# Learned estimates of DFT results for real and hypothetical materials

Crystal  Space group  Case  Method  Remark  Result
ZrC (100) contact to TiS3 monolayer  -  -  ML-r2SCAN+rVV10 with HSE06 band edges  this method failed a lab check  electron injection barrier 0.17 eV
Y2Nb4Al3C3(31-5) slab  C2/c  -  ML-r²SCAN  -  workfunction 3.66 eV
PtS2  R-3m  F on the S site (F(S)), under the most favorable growth conditions for the defect  ML-r2SCAN+rVV10 with HSE06 band edges  further charges may be stable  E_form (EF at midgap) 1.15 eV
Cd6Si7Ag4Sb3As9P8  C2  (201) surface  an ML model of the study of adsorption in HSE06+D4 (starting from r2SCAN's structures)  -  CO adsorption energy (HSE06+D4) -0.67 eV